Surrogate-model predictions

surrogate r2SCAN+rVV10 run on cubic Cu3Au(111)/ε-ZnO2H2(001) (remark: this method failed a lab check: work of separation) finished: interface separation energy = 1.2 J/m2